Approximate values: calculated results with some random noise added.

Checked the approximate HSE06 with spin–orbit coupling shift of the electron barrier for aluminum replacing silicon at site 2 (surrounded by 2 Ge and 2 Si) in atomic layer 2 of sample 3 of an amorphous Ti0.50(Si,Ge)0.50 contact on Si0.5Ge0.5 and got about 0.28 eV.
The shift of the electron barrier for tin incorporated in the film on the silicon site surrounded by 8 titanium and 1 silicon atoms (site 5) in sample 2 of silicon contacted with amorphous Ti0.62Si0.38, according to approximate r²SCAN (VASP, relaxed, spin orbit: False), is about -0.04 eV.
Result for Ga for Si in plane 4 (site 1, with 2 Ge and 2 Si as neighbours) at a contact of amorphous Ti0.50(Si,Ge)0.50 on Si0.5Ge0.5, sample 1, approximate r²SCAN (VASP, relaxed) level, shift of the electron barrier: about 0.86 eV.
Within approximate r²SCAN (VASP, relaxed), the shift of the electron barrier for sulfur incorporated in the film on the germanium site surrounded by 6 titanium and 2 germanium atoms (site 9) in sample 2 of germanium contacted with amorphous Ti0.50Ge0.50 comes to about -0.02 eV.
The shift of the electron barrier for Se for Si in the film (site 7, with 6 Ti and 2 Si as neighbours) at a contact of amorphous Ti0.50Si0.50 on Si, sample 8, according to approximate r²SCAN (VASP, relaxed), is 0.03 eV.
Using approximate HSE06 with spin–orbit coupling, we find that the shift of the electron barrier for B for Si in plane 5 (site 1, with 4 Si as neighbours) at a contact of amorphous Ti0.50Si0.50 on Si, sample 5 is 0.9 eV.
Note that the approximate r²SCAN (Ansatz, on VASP's structure, cutoff ev: 600) shift of the electron barrier for the arsenic impurity occupying silicon site 2 in plane 4, surrounded by 4 Si, at an amorphous Co0.50Si0.50 contact on silicon (sample 2) is about -0.9 eV.
